(SOF3)(BF4) [R3m], (10-17) surface by ML-r²SCAN+rVV10 -> ionisation energy 9.52 eV
Al2SbSe(0001) slab [P-3m1] by ML-r²SCAN+rVV10 -> ionisation energy 4.65 eV